Output of a DFT surrogate for materials that may not exist (not first-principles results):

| Crystal | Method | W_ad (unrelaxed) [J/m2] |
|---|---|---|
| As(0001)–ML MoSi2N4 interface | ML-r²SCAN+rVV10 | 0.26 |
| Ag(110)–ML BiOI interface | ML-r²SCAN+rVV10 | 0.52 |
| Cr(110)–ML Bi2Te3 interface | ML-r²SCAN+rVV10 | 3.39 |
| Tl(10-10)–ML ZrS3 interface | ML-r²SCAN+rVV10 | 0.43 |
| Ti(10-11)–ML MoS2 interface | ML-r²SCAN+rVV10 | 3.86 |
| monolayer SnSe on PdTe2 | ML-r²SCAN+rVV10 | 0.43 |
| monolayer SnO on Ti(10-11) | ML-r²SCAN+rVV10 | 1.94 |
| monolayer WSe2 on Zn(10-10) | ML-r²SCAN+rVV10 | 0.40 |
| Bi(01-12)–ML h-BN interface | ML-r²SCAN+rVV10 | 0.27 |
| Mo(111)–ML PdS2 interface | ML-r²SCAN+rVV10 | 5.35 |
| Rh(111)–ML WSSe (Se side down) interface | ML-r²SCAN+rVV10 | 1.23 |
| monolayer WSSe (S side down) on Os(0001) | ML-r²SCAN+rVV10 | 1.36 |
| Ir(100)–ML GaSe interface | ML-r²SCAN+rVV10 | 1.24 |
| monolayer ZrS2 on NbN(100) | ML-r²SCAN+rVV10 | 1.72 |
| monolayer HfS2 on Al(110) | ML-r²SCAN+rVV10 | 0.73 |
| Mo(110)–ML Bi2Se3 interface | ML-r²SCAN+rVV10 | 4.78 |